Neither calculated nor measured, every value below is a machine-learned model's estimate of what the named method would find. Some random noise has been added.

The segregation energy per dopant atom that estimated r2SCAN assigns to an interface between Ni2Ge (Co2Si type) and Ge(110) containing interstitial Ti (remark: an idealized interface) is -2.2 eV.
The estimated r2SCAN functional places the work of separation (relaxed separated slabs minus the joined interface, per unit area, with the impurity on its preferred side) for the NiAl(110)/K-ended cubic perovskite-type KMgF3(001) interface after the addition of an amount of Ti equivalent to 0.44 ML (remark: not checked against measurements) at about 0.6 J/m².
Evaluating the relaxed separation work (lower of the values for leaving the impurity on the film or on the substrate) for V(110) on La2SiO5(-101) (X1 oxyorthosilicate structure) with C at a coverage of 1/4 ML where the two meet (remark: this method failed a lab check: a work of adhesion's change between two substrates) with estimated r2SCAN+rVV10 gives about 1.9 J/m².
For the relaxed adhesion energy (work per area to split the interface, minimized over which surface keeps the impurity) of the K(110)/Si-ended X1 oxyorthosilicate-type La2SiO5(010) interface with Cl at 9.7 atoms per nm² (remark: this method failed a lab check: a work of adhesion's change between two substrates), estimated r2SCAN+rVV10 yields 0.7 J/m2.
Here the interstitial binding energy (relative to the existing neutral cluster and a distant neutral interstitial, positive if bound) for the dopant-decorated vacancy Ge3V in Si after capturing one H atom in an interstitial position is given by estimated HSE06 as 2.74 eV.
Result for the Ag(111)/VN(001) (rock salt structure) interface with 6.0e14 atoms/cm² of F (remark: this method has passed no lab check, and failed one on pairs that react), estimated r2SCAN+rVV10 level, relaxed separation energy per unit area: about 1.4 J/m2.
